Estimated by a model fitted to DFT

Q: What does ML-r²SCAN+rVV10 give for a tetragonal TiAl$_{3}$(101)/rhombohedral NiS(02$\bar{2}$1) junction?
A: The work of separation is 3.16 J/m2.

Task: estimate the ML-r²SCAN+rVV10 result for a cubic Na$_{2}$S(111)/cubic K$_{2}$S(111) junction.
Answer: work of separation 0.28 J/m2

Task: estimate the ML-r²SCAN+rVV10 result for Pm-3m YbIn(110) on Pm-3m TlCl(100) (remark: this method failed a lab check: work of separation).
Answer: work of separation 0.77 J/m2

Task: estimate the ML-r²SCAN+rVV10 result for a cubic LaZn(100)/tetragonal VNi$_{3}$(112) junction.
Answer: work of separation 3.39 J/m2

Task: estimate the ML-r²SCAN+rVV10 result for Pnma TlAgTe(100) on P63/mmc MoTe2(0001).
Answer: work of separation 0.31 J/m2

Task: estimate the ML-r²SCAN+rVV10 result for a hexagonal La(0001)/hexagonal Ru(0001) junction.
Answer: work of separation 3.67 J/m2

Task: estimate the ML-r²SCAN+rVV10 result for a hexagonal Ti$_{3}$Al(10$\bar{1}$0)/tetragonal FePt(101) junction.
Answer: work of separation 4.78 J/m2

Task: estimate the ML-r²SCAN+rVV10 result for an orthorhombic ScAlO$_{3}$(100)/cubic Bi$_{12}$GeO$_{20}$(110) junction.
Answer: work of separation 1.2 J/m2

Q: What does ML-r²SCAN+rVV10 give for P6/mmm YCu5(11-21) on P63/mmc Ru(10-10)?
A: The work of separation is 4.03 J/m2.

Task: estimate the ML-r²SCAN+rVV10 result for a cubic Al(110)/tetragonal TlInTe$_{2}$(100) junction (remark: this method failed a lab check: work of separation).
Answer: work of separation 0.43 J/m2

Task: estimate the ML-r²SCAN+rVV10 result for Pnma NaMgF3(001) on Pnma MoO3(100).
Answer: work of separation 0.2 J/m2

Task: estimate the ML-r²SCAN+rVV10 result for a tetragonal MnPt(101)/cubic Pd(111) junction.
Answer: work of separation 4.19 J/m2

Q: What does ML-r²SCAN+rVV10 give for a TiO$_{2}$(101) (I4$_{1}$/amd)/orthorhombic PbO(100) junction?
A: The work of separation is 0.39 J/m2.

Task: estimate the ML-r²SCAN+rVV10 result for a cubic TiN(100)/cubic TbMg(100) junction.
Answer: work of separation 2.05 J/m2

Task: estimate the ML-r²SCAN+rVV10 result for the Li(110)–AlF$_{3}$(11$\bar{2}$0) interface (remark: this method failed a lab check: a work of adhesion's change between two substrates).
Answer: work of separation 0.98 J/m2

Q: What does ML-r²SCAN+rVV10 give for P63/mmc AlTi4N3(0001) on R-3c Cr2O3(01-12) (remark: this method failed a lab check: work of separation)?
A: The work of separation is 4.54 J/m2.

Task: estimate the ML-r²SCAN+rVV10 result for Pnma SrRuO3(010) on P21/m ZrSe3(101) (remark: this method failed a lab check: work of separation).
Answer: work of separation 0.98 J/m2

Q: What does ML-r²SCAN+rVV10 give for P63/mmc ZrNi3(0001) on Fm-3m Au(110)?
A: The work of separation is 3.16 J/m2.

Q: What does ML-r²SCAN+rVV10 give for a tetragonal Hf$_{2}$Si(001)/cubic Rh(100) junction?
A: The work of separation is 5.58 J/m2.

Q: What does ML-r²SCAN+rVV10 give for a cubic LaTe(100)/trigonal MgCl$_{2}$(0001) junction (remark: this method failed a lab check: work of separation)?
A: The work of separation is 0.23 J/m2.

Q: What does ML-r²SCAN+rVV10 give for Fm-3m KF(100) on F-43m HoNiSb(110)?
A: The work of separation is 0.6 J/m2.

Q: What does ML-r²SCAN+rVV10 give for P213 CoSi(100) on Im-3m Ir3Ge7(100)?
A: The work of separation is 2.55 J/m2.

Task: estimate the ML-r²SCAN+rVV10 result for a hexagonal Ti$_{5}$Si$_{3}$(10$\bar{1}$0)/cubic PbSe(110) junction (remark: this method failed a lab check: work of separation).
Answer: work of separation 2.19 J/m2

Q: What does ML-r²SCAN+rVV10 give for Cmcm LaRh(010) on P42/nmc HfO2(001) (remark: this method failed a lab check: work of separation)?
A: The work of separation is 1.17 J/m2.